Surrogate-model predictions

compound	symmetry	system	theory	remark	result
baddeleyite (ZrO2)	-	interstitial Cu atom next to an empty Zr lattice site	ML-estimated HSE06	shallow levels aren't counted	E(-2/-3) − E_VBM 3.51 eV
monoclinic HfO2	P21/c	nearest-neighbour pair of the Fe interstitial and Be at a site normally held by Hf	estimated HSE06	shallow levels aren't counted	ε(+1/0) referenced to the valence band edge 2.48 eV